Machine-learning estimates, not calculations

| compound | theory | work of separation [J/m²] |
|---|---|---|
| I-42d CuBSe2(101) on Pca21 ZrO2(210) | surrogate r2SCAN+rVV10 | 1.1 |